1. GaN(0001) contacted by BaGe: ML-DFT (r2SCAN) specific interfacial energy 1.36 J/m²